ML-r²SCAN+rVV10 predicts that Cmc21 WP2(010) on Pm-3m SrTiO3(100) (remark: this method failed a lab check) has a work of separation of 0.65 J m⁻².

ML-r²SCAN+rVV10 gives Sc2Pt3Y2O12 (No. 12) (temperature: 300) a mean κ_lat at 300 K with no phonon–isotope scattering (r2SCAN phonon BTE) of 14.0 W m-1 K-1.

ML-r²SCAN+rVV10 predicts that Sb32In16Se52 glass (remark: a learned potential made the glass) has a mass density ρ_m of 5.52 g cm⁻³.

ML-r²SCAN+rVV10 gives a neutral S monovacancy (VS) in CdZn2S3 (No. 43) (S-rich limit) a ΔE_f of 3.26 eV.

ML-r²SCAN+rVV10 predicts that the (110) face of SrCaYInTe4 (No. 10) has an ionization potential of 4.23 eV.

ML-DFT-r2SCAN gives Li2Pt3B (No. 212) a plasma frequency of 3.05 eV.

ML-DFT-r2SCAN gives 92.3Al2O3-7.7HfO2 glass (mol%) (remark: a learned potential made the glass) a static dielectric constant ε_0 of 9.0.

ML-DFT-r2SCAN predicts that the a-SiO2/a-HfO2 interface with La–Gd oxide interlayer (cation ratio 75:25) (remark: a learned potential made the glass; this method failed a lab check; the HfO2 is largely crystalline) has a ΔVt of -0.608 V.

an ML model of a dielectric-dependent hybrid + SOC gives a β-(Al0.375Ga0.625)2O3/β-(Al0.75Ga0.25)2O3 heterostructure, (010) orientation, at the in-plane lattice constant of β-Ga2O3 (remark: this method failed a lab check) a conduction band step from β-Al0.75Ga1.25O3 to β-Al1.5Ga0.5O3 of 0.69 eV.

ML-r²SCAN+rVV10 predicts that the (001) face of Na4WO5 (No. 87) has a surface energy γ of 0.77 J m⁻².

ML-DFT-r2SCAN predicts that the (10-1) face of SrCa2Mg3Sn6O18 (No. 1) (from the bulk band edges) has an ionization potential of 6.39 eV.

ML-r²SCAN+rVV10 predicts that TaSe3(001) (P2_1/m)/Ga2AsP(100) (P-4m2) [zincblende (110)] (remark: this method failed a lab check) has a work of separation of 0.35 J m⁻².

ML-DFT-r2SCAN predicts that the (001) face of Mo3S7Br4 (No. 12) (from the bulk band edges) has an ionization potential of 5.97 eV.

ML-RPBE gives the (10-11) face of TiB2 (No. 191) an E_ads of CO (RPBE) of -1.32 eV.

ML-DFT-r2SCAN predicts that Y2Pd3PtGe4 (P-4m2) has a ΔH_f of -0.83 eV/atom.

ML-r²SCAN+rVV10 predicts that Sc4BeTe3 (No. 139) has a plasma frequency of 2.61 eV.

ML-DFT-r2SCAN gives Y5Sn3/AlGaAs2(110) an energy per unit interface area of -0.68 J m⁻².

ML-r²SCAN+rVV10 with HSE06 band edges gives a film of SrSn(001) (Cmcm) on TiPtGe(110) (F-43m) (remark: this method failed a lab check) an electron Schottky barrier of 0.96 eV.

ML-r²SCAN+rVV10 with HSE06 band edges predicts that Tl(0001)/fluorite-structured CaF2(111) has an electron Schottky barrier of 3.21 eV.

ML-DFT-r2SCAN predicts that the (102) face of Hf34Mo2O37 (No. 38) has a surface energy γ of 1.91 J m⁻².

ML-DFT-r2SCAN gives Si at infinite dilution in Hf (No. 194) a solution energy referenced to the solute's elemental chemical potential of -0.59 eV.

ML-r²SCAN+rVV10 predicts that the (11-21) surface of Sc5Tl4 (P63/mcm) has a work function of 3.80 eV.

ML-DFT-HSE06 gives C12H4Cl4O2 (Pnnm) a predicted band gap E_g of 3.80 eV.

ML-DD-RSH-CAM gives Li on Sr's site in Sr4Sb2Te2O15 (P21/c) (remark: further charges may be stable) a (0/1-) charge transition level above the VBM of 2.25 eV.